Surrogate-model predictions

## Mg<sub>2</sub>SiO<sub>4</sub>(100) covered by PbBr<sub>2</sub>(101)
ML-r2SCAN+rVV10 results
work per unit area to separate the interface into two free surfaces: 0.8 J m-2

## YGe<sub>3</sub>(001) covered by Cr(100)
ML-r2SCAN+rVV10 results
work per unit area to separate the interface into two free surfaces: 2.7 J m-2

## Pmn21 WTe2(001) on P63/mmc Zr2N2S(0001)
ML-r2SCAN+rVV10 results
remark: this method failed a lab check: work of separation
work per unit area to separate the interface into two free surfaces: 0.6 J m-2

## PtGe<sub>2</sub>(010) covered by ZrS(001)
ML-r2SCAN+rVV10 results
work per unit area to separate the interface into two free surfaces: 1.3 J m-2